Rough figures, taken from calculations and perturbed at random

approximate hybrid DFT (HSE06) gives Sc on Hf's site next to Zr on Hf's site in monoclinic HfO2 [P21/c] a transition level above valence band (0/-1) of 0.11 eV.
approximate hybrid DFT (HSE06) gives the Cl-H pair (Cl(O)–Hᵢ) in m-ZrO₂ a transition level above valence band (0/-1) of 5.33 eV.
approximate hybrid DFT (HSE06) gives the Cl-P pair (Cl(C)–P(C)) in 4H-SiC a transition level above valence band (0/-1) of 3.4 eV.